Estimated by a model fitted to DFT

We ran estimated r²SCAN+rVV10 on a TiSi2(111) (Fddd)/ZrMo2O8(20-1) (C2/c) junction (remark: this method failed a lab check: work of separation) and found that its ideal work of separation (W_sep) is 0.9 J m⁻².

When a ZrRu(100) (Pm-3m)/Cs2TeBr6(111) (Fm-3m) junction is calculated with estimated r²SCAN+rVV10 (remark: this method failed a lab check: work of separation), the ideal work of separation (W_sep) is 1.93 J m⁻².

We ran estimated r²SCAN+rVV10 on a SrMg2Bi2(10-11) (P-3m1)/Sm2O2S(01-11) (P-3m1) junction and found that its ideal work of separation (W_sep) is 0.64 J m⁻².

When a WB2(0001) (P63/mmc)/CaPtF6(11-20) (R-3) junction is calculated with estimated r²SCAN+rVV10 (remark: this method failed a lab check: work of separation), the ideal work of separation (W_sep) is 4.22 J m⁻².

When a MgF2(110) (P42/mnm)/AgGaSe2(101) (I-42d) junction is calculated with estimated r²SCAN+rVV10, the ideal work of separation (W_sep) is 0.48 J m⁻².

When a HfB2(10-11) (P6/mmm)/AuZn(110) (Pm-3m) junction is calculated with estimated r²SCAN+rVV10, the ideal work of separation (W_sep) is 2.78 J m⁻².

We ran estimated r²SCAN+rVV10 on I4/mmm Pt2Si(112) on Pnma YScO3(100) (remark: this method failed a lab check: work of separation) and found that its ideal work of separation (W_sep) is 1.63 J m⁻².

We ran estimated r²SCAN+rVV10 on a Hf2Ge(101) (I4/mcm)/CaZnF4(001) (I41/a) junction (remark: this method failed a lab check: work of separation) and found that its ideal work of separation (W_sep) is 1.39 J m⁻².